Surrogate-model predictions

According to surrogate r2SCAN+rVV10, a film of Pm-3m Ti$_3$InN(111) on Pm-3m SrTl(110) has a work of separation W$_{sep}$ of 1.86 J/m2.
According to surrogate r2SCAN+rVV10, Pm-3n Mo3Si(110) on Fm-3m HfO2(110) (remark: this method failed a lab check: work of separation) has a work of separation W$_{sep}$ of 2.21 J/m2.
At the surrogate r2SCAN+rVV10 level, a film of Pm-3m Pd$_3$Sn(111) on P4/mmm NbIr(101) shows a work of separation W$_{sep}$ of 3.91 J/m2.
According to surrogate r2SCAN+rVV10, a film of P6$_3$mc CdSe(0001)A on Fm-3m PbS(111) has a work of separation W$_{sep}$ of 0.48 J/m2.
According to surrogate r2SCAN+rVV10, a film of Im-3m Li(110) on Pnma Cr$_3$C$_2$(001) has a work of separation W$_{sep}$ of 2.14 J/m2.
At the surrogate r2SCAN+rVV10 level, a film of Pm-3m ZrRh$_3$(110) on P6$_2$22 TaGe$_2$(10-10) shows a work of separation W$_{sep}$ of 4.42 J/m2.
At the surrogate r2SCAN+rVV10 level, a film of Pm-3m CuAu$_3$(111) on Pnma Ni$_2$Si(001) shows a work of separation W$_{sep}$ of 2.84 J/m2.
At the surrogate r2SCAN+rVV10 level, a film of Fm-3m Ag(100) on Fm-3m Ac(111) shows a work of separation W$_{sep}$ of 2.01 J/m2.